Source of all values: a machine-learned model estimating the named method's output, not calculations or measurements. Some random noise has been added.

Density functional theory with ML-r²SCAN puts the separation energy per unit area (after relaxation, impurity kept on the side that minimizes the energy) for Ta-terminated Ta2AlC(0001) (211 MAX structure) covered first with 1.3e15 atoms/cm² of hydrogen and then with Ag(001) (remark: not checked against measurements) at 1.2 J/m^2.
The binding energy (energy released on pairing) for neutral pair from neutral constituents that ML-HSE assigns to a vacancy of O next to Pt on Al's site in rhombohedral LaAlO3 (R-3c) is about 2.40 eV.
For a system consisting of a pair made of Cd at a substitutional site and Zr at a substitutional site in Si, the ML-HSE E_b (isolated defects minus complex) for neutral defects is about 1.3 eV.
For reference, the ML-r²SCAN segregation energy for a substitutional sulfur atom in the interfacial region of CuGa2/Ge(111) (remark: an idealized interface) is about -1.6 eV.
